Rough figures, taken from calculations and perturbed at random

crystal; system; theory; result
monoclinic HfO2; W_Hf-V_O complex; approximate HSE06; energy gain upon W_Hf(+1) + v_O(+2) → W_Hf–v_O(+3) 0.02 eV
wurtzite GaN; complex of substitutional carbon on the gallium sublattice and germanium at a gallium site; approximate HSE06; binding energy in the neutral charge state 0.63 eV
diamond cubic Si; Ga replacing a Si atom paired with a vacant Si site; approximate HSE06; E_B (neutral) 1.24 eV
α-Al2O3; Mg at a site normally held by Al adjacent to C on the Al sublattice; approximate HSE06; neutral complex dissociation energy 5.13 eV